{"compound": "amorphous 63.6MgO–19.5SnO2–14.4WO3–2.6In2O3 (mol%)", "method": "ML-r²SCAN+rVV10", "remark": "a learned potential made the glass", "mass density [g/cm3]": 5.1}
{"compound": "amorphous S29Sn27Te23Hf21 oxide", "method": "ML-r²SCAN+rVV10", "remark": "a learned potential made the glass", "mass density [g/cm3]": 5.5}
{"compound": "amorphous As47Ge8Se36S9", "method": "ML-r²SCAN+rVV10", "remark": "a learned potential made the glass", "mass density [g/cm3]": 4.3}
{"compound": "amorphous 73.1HfO2–7.5Al2O3–11.8SrO–7.5ZrO2 (mol%)", "method": "ML-r²SCAN+rVV10", "remark": "a learned potential made the glass", "mass density [g/cm3]": 7.9}
{"compound": "amorphous Al19Ge13Se60Ga8", "method": "ML-r²SCAN+rVV10", "remark": "a learned potential made the glass", "mass density [g/cm3]": 4.2}
{"compound": "amorphous Ti49Hf36Ca15 oxide", "method": "ML-r²SCAN+rVV10", "remark": "a learned potential made the glass", "mass density [g/cm3]": 5.9}
{"compound": "amorphous Zr0.35La0.33Hf0.32O1.289N0.364", "method": "ML-r²SCAN+rVV10", "remark": "a learned potential made the glass", "mass density [g/cm3]": 7.0}
{"compound": "amorphous Y4Te73S23", "method": "ML-r²SCAN+rVV10", "remark": "a learned potential made the glass", "mass density [g/cm3]": 5.1}